Surrogate-model predictions for possibly hypothetical materials.

With ML-r2SCAN meta-GGA, we obtain for YCu2 [Imma] an imaginary dielectric function ε_2 (interband only) at 2 eV of 10.5.

Calculations on monoclinic Ta3Nb4W4 [C2/m] with ML-r2SCAN meta-GGA yield an imaginary dielectric function ε_2 (interband only) at 2 eV of 21.1.

Calculations on Ba2Ca4Ti4Mo2Pd6F3 [C2/m] with ML-r2SCAN meta-GGA yield an imaginary dielectric function ε_2 (interband only) at 2 eV of 15.6.

Calculations on tetragonal MgCu4NiAg3Sn3Pd3 [P4/mmm] with ML-r2SCAN meta-GGA yield an imaginary dielectric function ε_2 (interband only) at 2 eV of 9.4.